## Ba₅Ga₆O₁₄ (space group Cmc2₁), point defect Cu_Ga
ML-r²SCAN with HSE06 band edges results
remark: further charges may be stable
(+/0) donor level above the valence band: 1.00 eV

## interface between Sn (100) and IrO₂ (110) (rutile structure)
ML-r²SCAN+rVV10 results
remark: this method failed a lab check
work of separation: 2.27 J/m²

## Nb(110) on Sn-ended SrSnO3(010) (orthorhombic perovskite structure)
ML-r²SCAN+rVV10 results
remark: this method failed a lab check
work of separation: 3.61 J/m²

## Ac₁₅Ho₆In₂Bi₃S₃₆ (space group I-4)
ML-r2SCAN results
shear elastic modulus: 30.7 GPa